Rough figures, taken from calculations and perturbed at random.

What does approximate r2SCAN give for the association energy (Si(Ga)^{+} + Vac(Ga)^{0} → (Si(Ga)-Vac(Ga))^{+}, > 0 is attractive) of a pair made of a gallium vacancy defect and silicon on the gallium site in beta-Ga2O3 (remark: the host may rearrange around Si_Ga–v_Ga(+1); Si_Ga–v_Ga can rearrange into a lower defect; v_Ga can rearrange into a lower defect)? 0.59 eV.
The approximate r2SCAN functional places the unrelaxed interfacial separation energy per unit area for Pt3Nb deposited on a-SiO2 (remark: a learned potential made the glass) at 0.56 J/m2.
Method: approximate r²SCAN+rVV10 with HSE06 band edges; property: conduction band offset of the top layer with respect to the bottom layer; structure: MoSeS on Mo0.5W0.5S2; value: about -0.31 eV.
Going by approximate HSE06, the association energy (neutral pair from neutral constituents, > 0 is attractive) for a pair made of a lanthanum vacancy defect and nitrogen on the oxygen site in A-La2O3 (remark: the host may rearrange around N_O–v_La(0); the host may rearrange around v_La(0)) should be 3.7 eV.
Based on approximate r²SCAN (VASP, relaxed, spin orbit: False), the segregation energy E_seg from the bulk for the In-doped a-Ti0.33(Si,Ge)0.67/Si0.5Ge0.5 interface (sample 3, dopant on Si site 2 in layer 1, coordination 1 Ti + 3 Ge + 1 Si) is estimated at about -1.31 eV.
For BaSnO3(100) covered by ZrSi2(010) (remark: this method failed a lab check: work of separation), the separation work expected from approximate r²SCAN+rVV10 is about 2.80 J/m2.
We consider In in place of Ge or Si at the interface of Si on Si0.75Ge0.25(001) (1.66×10¹⁴ per cm²) (remark: the alloy is an ordered stand-in), for which the approximate HSE06 energy to move the dopant from the main interface site to the Si site in the third atomic layer of Si0.75Ge0.25 is about -0.1 eV.
As for a-Pt0.50Si0.50/Si interface model 1 with Sb_Si in plane 1 (site 1, 4 Si in the first shell), the segregation energy E_seg from the bulk with approximate r²SCAN (VASP, unrelaxed) comes out at about -1.14 eV.
Approximate HSE06 predicts the highest transition state energy for dopant hopping for the chlorine–vacancy pair moving on the oxygen sublattice in rock salt MgO (q=+3) to be 2.5 eV.
In the case of Al0.8125Ga0.1875N/In0.3125Al0.4375Ga0.25N on GaN(0001) (remark: this method failed a lab check: barrier for holes), the valence band offset of the first layer with respect to the second layer from approximate HSE06+SOC is about -0.32 eV.
Method: approximate r²SCAN with HSE06 band edges; property: Φ_Bp; structure: a Zr2Ni contact on Ge(100) (remark: this method failed its lab check); value: 0.35 eV.
The E_mig for 3D diffusion for interstitial boron (B(i)) diffusion in zinc blende ZnS (q=-1), according to approximate r2SCAN, is about 0.87 eV.
